Surrogate-model predictions

ML-r2SCAN+rVV10 run on WSi2(001)/ErMg(100) interface finished: ideal work of separation (W_sep) = 3.73 J/m²
ML-r2SCAN+rVV10 run on Rh(001) coating on Ti5Si3(10−10) (Mn5Si3 type) (remark: this method has passed no lab check, and failed one on pairs that react) finished: separation work = 5.6 J/m²
ML-r2SCAN+rVV10 run on Na2S(111)/LaBr3(10-10) interface finished: ideal work of separation (W_sep) = 0.31 J/m²
ML-r2SCAN+rVV10 run on Pt3Sn(111) coating on BiOCl(001) (matlockite type) (remark: this method failed a lab check: a work of adhesion's change between two substrates) finished: separation work = 0.37 J/m²
ML-r2SCAN+rVV10 run on Ca3PN(100)/CsBr(110) interface finished: ideal work of separation (W_sep) = 0.38 J/m²
ML-r2SCAN+rVV10 run on P4/mmm FePt(100) on R-3m Ba3P2O8(0001) (remark: this method failed a lab check: work of separation) finished: ideal work of separation (W_sep) = 0.27 J/m²
ML-r2SCAN+rVV10 run on PrPt2(110)/NaCl(110) interface (remark: this method failed a lab check: work of separation) finished: ideal work of separation (W_sep) = 0.85 J/m²
ML-r2SCAN+rVV10 run on Ti2AlC(0001)/YGa2(10-11) interface finished: ideal work of separation (W_sep) = 3.27 J/m²
ML-r2SCAN+rVV10 run on P4/nmm ThOSe(001) on I-42d ZnSiAs2(100) finished: ideal work of separation (W_sep) = 0.4 J/m²
ML-r2SCAN+rVV10 run on Co2AlSi2(01-11)/NdScO3(101) interface (remark: this method failed a lab check: work of separation) finished: ideal work of separation (W_sep) = 1.58 J/m²
ML-r2SCAN+rVV10 run on HfTe2(0001)/Ga(100) interface finished: ideal work of separation (W_sep) = 0.46 J/m²
ML-r2SCAN+rVV10 run on YFeO3(100)/GeSe(001) interface finished: ideal work of separation (W_sep) = 0.77 J/m²
ML-r2SCAN+rVV10 run on Pnma SnS(100) on R-3m RbTbS2(10-14) finished: ideal work of separation (W_sep) = 0.5 J/m²
ML-r2SCAN+rVV10 run on NaErS2(10-11)/InSe(0001) [P6_3/mmc] interface finished: ideal work of separation (W_sep) = 0.26 J/m²
ML-r2SCAN+rVV10 run on WSe2(0001)/TlI(001) interface finished: ideal work of separation (W_sep) = 0.29 J/m²
ML-r2SCAN+rVV10 run on ZnO2H2(001)/Ba2HfS4(001) interface finished: ideal work of separation (W_sep) = 1.27 J/m²
ML-r2SCAN+rVV10 run on I4/mmm NbGa3(001) on Fm-3m Au(110) finished: ideal work of separation (W_sep) = 2.52 J/m²
ML-r2SCAN+rVV10 run on Pmmn RuB2(100) on P21/m HfS3(001) (remark: this method failed a lab check: work of separation) finished: ideal work of separation (W_sep) = 1.02 J/m²
ML-r2SCAN+rVV10 run on HfSi2(001)/PtGe(001) interface finished: ideal work of separation (W_sep) = 2.22 J/m²
ML-r2SCAN+rVV10 run on Pm-3n V3Sn(100) on Pnma P2O5(100) (remark: this method failed a lab check: work of separation) finished: ideal work of separation (W_sep) = 0.76 J/m²
ML-r2SCAN+rVV10 run on P6/mmm LaGa2(0001) on C2/c SrAl4O7(110) (remark: this method failed a lab check: work of separation) finished: ideal work of separation (W_sep) = 1.86 J/m²
ML-r2SCAN+rVV10 run on Mo2N(001)/BaZnO2(10-12) interface (remark: this method failed a lab check: work of separation) finished: ideal work of separation (W_sep) = 1.82 J/m²
ML-r2SCAN+rVV10 run on Y(0001) coating on PbO(001) (litharge type) (remark: this method failed a lab check: a work of adhesion's change between two substrates) finished: separation work = 0.73 J/m²
ML-r2SCAN+rVV10 run on Os(0001) coating on Si-terminated Mo3Si(110) (A15 type) (remark: this method has passed no lab check, and failed one on pairs that react) finished: separation work = 5.07 J/m²